Calculated results with some random noise added

According to approximate HSE06, Ge on Zr's site next to Ge on Zr's site in monoclinic ZrO2 (space group P21/c) has an E_bind (neutral defects, > 0 is attractive) of 0.66 eV.

At the approximate HSE06 level, a hydrogen interstitial neighboring fluorine replacing oxygen in low quartz (silicon dioxide) shows an E_bind ((F_O-H_i)•• from F_O• + H_i•, > 0 is attractive) of -0.2 eV.

At the approximate HSE06 level, a vacancy of Al next to a vacancy of N in wurtzite AlN (space group P63mc) (remark: v_Al can rearrange into a lower defect) shows an E_bind (Fermi energy at the valence band edge, > 0 is attractive) of 1.11 eV.

At the approximate HSE06 level, an arsenic vacancy defect neighboring tellurium replacing arsenic in zinc-blende gallium(III) arsenide (space group F-43m) (remark: the host may rearrange around Te_As–v_As(0); Te_As–v_As can rearrange into a lower defect; v_As can rearrange into a lower defect) shows an E_bind (Fermi energy at mid-gap, > 0 is attractive) of 0.37 eV.

According to approximate HSE06, tellurium replacing phosphorus neighboring nitrogen replacing phosphorus in 3C-gallium(III) phosphide (remark: the host may rearrange around N_P–Te_P(-1)) has an E_bind ((N_P-Te_P)′ from N_P× + Te_P• + 2 e⁻, > 0 is attractive) of 0.51 eV.

At the approximate HSE06 level, Al on Si's site next to Al on Si's site in diamond cubic Si (space group Fd-3m) shows an E_CBM - E(0/-1) of 0.29 eV.

According to approximate r2SCAN, ruthenium diffusing interstitially in rutile stannic oxide (space group P4_2/mnm) (q=+3, unpaired electrons: 1) (remark: r2SCAN's barrier changed by -0.32 eV from the smaller supercell to the larger, so it may not be converged in the cell's size; If the spin changes on the way, to 3 unpaired electrons, the barrier in r2SCAN could be as low as 1.95 eV; If the spin changes on the way, to 3 unpaired electrons, the barrier in HSE06 could be as low as 2.03 eV) has a [1 -1 0] migration barrier of 2.03 eV.

At the approximate HSE06 level, a fluorine divacancy in α-calcium fluoride shows an E_bind (neutral defects, > 0 is attractive) of 0.21 eV.

At the approximate HSE06 level, an oxygen–lanthanum divacancy in hexagonal lanthanum(III) oxide (space group P-3m1) shows an E(-2/-3) - E_VBM of 4.41 eV.

According to approximate HSE06, Sc on Hf's site next to Ta on Hf's site in monoclinic HfO2 (space group P21/c) has an E_bind ((Sc_Hf-Ta_Hf)′ from Sc_Hf′ + Ta_Hf×, > 0 is attractive) of -0.02 eV.

According to approximate r2SCAN, beryllium diffusing interstitially in anatase titania (space group I4_1/amd) (q=+2) has an Em (3D) of 1.71 eV.

At the approximate HSE06 level, zinc replacing aluminum neighboring chlorine replacing oxygen in α-aluminium oxide (space group R-3c) shows an E_bind ((Cl_O-Zn_Al)× from Cl_O• + Zn_Al′, > 0 is attractive) of 1.09 eV.

At the approximate r2SCAN level, N migration by the interstitial mechanism in Cu (space group Fm-3m) (fcc) shows an Em (3D) of 1.58 eV.

At the approximate HSE06 level, zinc replacing indium neighboring gallium replacing indium in cubic indium sesquioxide (remark: the host may rearrange around Ga_In–Zn_In(+1); the host may rearrange around Zn_In(+1)) shows an E_bind ((Ga_In-Zn_In)• from Ga_In× + Zn_In•, > 0 is attractive) of -0.01 eV.

According to approximate HSE06, F on N's site next to S on N's site in wurtzite GaN (space group P63mc) has an E_bind (neutral defects, > 0 is attractive) of 0.77 eV.

According to approximate HSE06, Al on Ga's site next to Al on Zn's site in InGaZnO4 (space group P2/m) (an ordered alloy) has an E_bind ((Al_Ga-Al_Zn)• from Al_Ga× + Al_Zn•, > 0 is attractive) of 0.18 eV.